Compound, Symmetry, Functional, Remark, Result
rhombohedral molybdenum diboride (011̄2)/hexagonal gallium nitride (112̄0) interface, -, ML-r2SCAN+rVV10 with HSE06 band edges, this method failed a lab check, electron barrier 0.86 eV
film of Ni₂In₃ on F-terminated diamond(111), -, ML-r²SCAN, -, interface energy -4.81 J/m²
Mo₃V₆C₈ (0001), "P6₃/mcm, No. 193", ML-r²SCAN, -, work function 4.35 eV
film of rhodium silicide on 4H-SiC(0001), -, ML-r²SCAN, -, interface energy 1.74 J/m²